Within ML-DFT-r2SCAN, triclinic Na7SrV7SnSe3O21 (space group P1) is found to have a hole DOS effective mass of 11.1 m_e. Within ML-DFT-r2SCAN, Cs6MgO4 (space group P-62m) is found to have a hole DOS effective mass of 5.3 m_e.